Crystal	Symmetry	Method	ε_2^inter(1.25 eV)
tetragonal GeV2Al5	I4/mmm	ML-r²SCAN	30.5
tetragonal Ti6P2Sb	P42/mnm	ML-r²SCAN	32.3
Y2AgCu8	P4/mmm	ML-r²SCAN	25.2
orthorhombic Zn6Ni6Ca	Immm	ML-r²SCAN	31.9
tetragonal SnIn15P4	P4/mmm	ML-r2SCAN+rVV10	50.3
Pd4RhAl	C2/m	ML-r²SCAN	39.0
Sr3Mg2Ga4	C2/m	ML-r²SCAN	22.3
orthorhombic Ti6HfSe	Imm2	ML-r²SCAN	35.3